orthorhombic Ca2Mg3GeS6 (space group Pnma) | ML-r²SCAN, quasi-harmonic to first order | mean linear thermal expansion at 300 K by r2SCAN 17 10⁻⁶/K